ML-HSE06 on a learned potential's paths gives O_i diffusion in Na5SbO5 (C2/c) (ion charge: -2, path: the easiest) a migration barrier of 0.98 eV.
ML-r²SCAN+rVV10 with HSE06 band edges gives LiI (100) [Fm-3m]/InI (010) [Cmcm] a valence offset (film less substrate) of -1.55 eV.
ML-DFT-r2SCAN predicts that a-ZrO2 covered by Tl3Nb (remark: a learned potential made the glass) has a unrelaxed work of separation of 0.45 J/m².
ML-r²SCAN+rVV10 gives Si (110) [Fd-3m] on CaBr2 (100) [Pnnm] (remark: this method failed a lab check) a work of separation of 0.59 J/m².
ML-DFT-r2SCAN gives HgTeO4 (Pbcn) an electronic permittivity by r2SCAN of 4.45.
ML-DFT-r2SCAN gives CoNd2SrS5 (I4/mcm) (at T = 300 K) an isotopically pure lattice thermal conductivity of 1.25 W/(m K).
ML-DFT-r2SCAN gives ZnAl2SiN4 (I-42m) a static dielectric constant of 8.6.
ML-DFT-r2SCAN predicts that an Al23Ge18N23(0001) slab (P-6m2) has a surface energy of 0.68 J/m².
an ML model of a dielectric-dependent hybrid + spin-orbit coupling predicts that the KNbO3/Sr0.5Ba0.5ZrO3 heterojunction, pseudomorphic on NaTa0.25Sb0.75O3(001) (remark: this method failed a lab check) has an electron barrier from the first layer into the second of 2.30 eV.
ML-r²SCAN and r²SCAN+rVV10 gives Au2O7Se2 (Pba2) a static dielectric constant of 7.3.
ML-r²SCAN, quasi-harmonic to first order predicts that Pt4ThBa (F-43m) has a mean linear thermal expansion at 300 K by r2SCAN of 11.9 10⁻⁶/K.
ML-r²SCAN+rVV10 gives Pb2ScCs3SBr8 (P-3m1) a predicted band gap of 2.67 eV.
ML-r²SCAN+rVV10 predicts that amorphous Ir40In39Ga21 oxide (remark: a learned potential made the glass) has a density of 7.31 g/cm³.
ML-DFT-r2SCAN predicts that the (11-22) surface of KNa3Ag4F16 (P3m1) (from the bulk band edges) has an ionization potential of 8.83 eV.
ML-r²SCAN+rVV10 gives a TiKLi3Se4(101) slab (Pnma) a surface energy of 0.35 J/m².
ML-r²SCAN+rVV10 gives boron sulfide (B2S3) (P-6c2) a mean linear thermal expansion at 300 K of 14.4 ppm/K.